Estimated by a model fitted to DFT

tetragonal BaO$_2$(001)/tetragonal Bi$_2$O$_2$Se(101) junction by surrogate r2SCAN+rVV10 -> W$_{sep}$ 0.43 J/m2
P63/mmc Ti(10-11) on R-3m NaInS2(10-14) by surrogate r2SCAN+rVV10 (remark: this method failed a lab check: work of separation) -> W$_{sep}$ 2.83 J/m2
hexagonal Cd(10$\bar{1}$0)/CuAu-type NbIr(101) junction by surrogate r2SCAN+rVV10 -> W$_{sep}$ 2.51 J/m2
R-3m B6P(01-12) on Fd-3m ZnFe2O4(111) by surrogate r2SCAN+rVV10 -> W$_{sep}$ 1.92 J/m2
cubic LaRu$_2$(100)/orthorhombic LaGaO$_3$(100) junction by surrogate r2SCAN+rVV10 (remark: this method failed a lab check: work of separation) -> W$_{sep}$ 1.83 J/m2
hexagonal WC(11$\bar{2}$0)/cubic Rb$_3$AuO(110) junction by surrogate r2SCAN+rVV10 (remark: this method failed a lab check: work of separation) -> W$_{sep}$ 1 J/m2
ε-Ni$_3$N(10$\bar{1}$1)/tetragonal CrO$_2$(100) junction by surrogate r2SCAN+rVV10 -> W$_{sep}$ 2.5 J/m2
In(101) on IrO2(101) (rutile structure) by surrogate r2SCAN+rVV10 (remark: this method has passed no lab check, and failed one on pairs that react) -> W$_{sep}$ 2.32 J/m2